1. intermetallic YZrRe3Os (space group R3m): ML-r2SCAN shear modulus 57 GPa
2. P63/mmc Sr(0001) on R-3m LiRhO2(0001): ML-r2SCAN+rVV10 with HSE06 band edges (remark: this method failed a lab check) electron barrier 0.8 eV
3. VMoTe3I (space group Pmna), (111) surface: ML-r2SCAN+rVV10 surface energy 0.4 J/m2
4. Nb(110) coating on LaInO3(010) (orthorhombic perovskite type): ML-r2SCAN+rVV10 with HSE06 band edges electron barrier 1.0 eV